# Neural-network predictions for known or invented materials

| formula | space group | case | theory | H adsorption energy (RPBE) [eV] |
|---|---|---|---|---|
| AgBi$_{2}$Pd | R-3m | (0001) surface | ML-RPBE | 0.45 |